Output of a DFT surrogate for real and hypothetical materials (not calculations)

Rh, dilute S dopant
functional: ML-DFT (r2SCAN)
solution energy relative to the elemental solute: 1.07 eV

RbS [No. 160]
functional: ML-r2SCAN+rVV10
average linear thermal expansion coefficient at 300 K: 27.8 ×10⁻⁶ K⁻¹

R-3m RbSmSe$_2$(10-14) with a P6$_3$/mmc Ti(10-10) overlayer
functional: ML-r2SCAN+rVV10 with HSE06 band edges
remark: this method failed a lab check; 4f levels left out
Φ$_{Bn}$: 0.33 eV

glassy boron oxynitride (BO$_{0.6}$N$_{0.6}$)
functional: ML-r2SCAN+rVV10
remark: a learned potential made the glass
formation energy relative to the pure elements: -1.66 eV atom⁻¹

Sc$_4$TiN$_5$ [No. 12], (11-1) surface plane
functional: ML-DFT (r2SCAN)
work function: 2.45 eV

P-3m1 La$_2$O$_2$S(0001) with an I4/mmm MoSi$_2$(001) overlayer
functional: ML-r2SCAN+rVV10 with HSE06 band edges
remark: this method failed a lab check
Φ$_{Bn}$: 1.13 eV

LiAl$_2$O$_3$F [No. 166]
functional: ML-DFT (r2SCAN)
hole effective mass m$_h$*: 2.64 m₀

ScTi$_3$ [No. 59]
functional: ML-DFT (r2SCAN)
estimated energy band gap: 0.00 eV

MgCd$_2$P$_2$ [No. 164]
functional: ML-r2SCAN+rVV10
electron effective mass: 0.151 m₀

Li$_6$Ge$_2$O$_7$ [No. 2]
functional: ML-GW (G₀W₀@r2SCAN)
estimated energy band gap: 7.08 eV

SrCu2SiSe4 [I-42m]
functional: ML-r2SCAN+rVV10
estimated energy band gap: 1.03 eV

AlSb(110) with a Pt$_3$In overlayer
functional: ML-DFT (r2SCAN)
interface energy E$_{int}$: -0.79 J/m^2

ordered Hg$_{0.625}$Zn$_{0.375}$S [No. 119]
functional: ML-hybrid DFT (HSE06)
high-frequency dielectric constant: 6.73

titanite-type CaAlSiO$_4$F, H$_{i}$ center, in the growth limit that most favours this defect
functional: ML-r2SCAN with HSE06 band edges
remark: further charges may be stable
formation energy ΔE$_f$ with the Fermi level at the center of the bandgap: 1.77 eV

Ti$_3$NbMn$_2$ [No. 123]
functional: ML-DFT (r2SCAN)
B$_0$: 118 GPa

Mg$_{48}$Si$_{15}$Bi [No. 1]
functional: ML-DFT (r2SCAN)
modulus of rigidity: 30.3 GPa

BaCd3S4 [P2/c]
functional: ML-DFT (r2SCAN)
electron effective mass: 0.255 m₀

AlAs/ZnS$_{0.625}$Se$_{0.25}$Te$_{0.125}$ heterostructure, coherently strained to (001)-oriented GaP
functional: ML-HSE06 + SOC
remark: this method failed a lab check
electron barrier from AlAs into ZnS$_{0.625}$Se$_{0.25}$Te$_{0.125}$: 0.28 eV

glassy Si$_{0.66}$Se$_{0.16}$As$_{0.1}$Ga$_{0.08}$
functional: ML-r2SCAN+D3
remark: a learned potential made the glass
energy of formation (E$_{form}$): -0.29 eV atom⁻¹

Zn2Si2Ni3Ge3F30 [P2221]
functional: ML-r2SCAN+U
modulus of rigidity: 30.8 GPa

melt-quenched amorphous Co$_{0.82}$B$_{0.15}$Cr$_{0.03}$
functional: ML-DFT (r2SCAN)
remark: a learned potential made the glass
mass density: 8.46 g/cm^3

crystalline RhC/a-ZrO$_2$
functional: ML-DFT (r2SCAN)
remark: a learned potential made the glass
unrelaxed work of adhesion: 1.91 J/m^2

amorphous SiO2/HfO2 with an oxide layer of 75% V and 25% Lu
functional: ML-DFT (r2SCAN)
remark: a learned potential made the glass; this method failed a lab check; the HfO2 is largely crystalline
Vth change: -0.147 V

Na$_3$Sr$_2$Mg$_4$W$_4$N$_{13}$ [No. 2], temperature: 300
functional: ML-DFT (r2SCAN)
Tr(κ$_L$)/3 of the isotopically pure material at 300 K (BTE, r2SCAN functional): 2.63 W/m·K

H24C25SN5O2F3 [Cc], (110) surface
functional: ML-r2SCAN+rVV10
ionization potential (IP): 5.31 eV

AgNbO$_3$/KTaO$_3$ heterostructure, coherently strained to (001)-oriented KNbO$_3$
functional: an ML model of a dielectric-dependent hybrid + SOC
remark: this method failed a lab check
electron barrier from AgNbO$_3$ into KTaO$_3$: 0.65 eV

P6$_3$/mmc Ti$_3$AlC$_2$(0001) on a Pnma YF$_3$(101) substrate
functional: ML-r2SCAN+rVV10
remark: this method failed a lab check
interface separation energy: 1.27 J/m^2

LaYCr$_2$O$_8$ [No. 119]
functional: ML-r2SCAN+U
modulus of rigidity: 39.7 GPa

Pm-3m CsBr(110) with a Pm-3m TiRe(100) overlayer
functional: ML-r2SCAN+rVV10 with HSE06 band edges
remark: this method failed a lab check
Φ$_{Bn}$: 1.48 eV

Y$_3$Ti$_2$Zn$_3$ [No. 193], (10-11) surface plane
functional: ML-DFT (r2SCAN)
work function: 3.19 eV

CdS0.875Se0.125/MgS0.1875Se0.8125 on Zn0.625Cd0.375Se(001)
functional: ML-HSE06 + SOC
remark: this method failed a lab check
electron barrier from CdS$_{0.875}$Se$_{0.125}$ into MgS$_{0.1875}$Se$_{0.8125}$: 1.26 eV

Sr$_2$MnS$_3$ [No. 62]
functional: ML-r2SCAN+rVV10
Tr(κ$_L$)/3 of the isotopically pure material at 300 K (BTE, r2SCAN functional): 2.47 W/m·K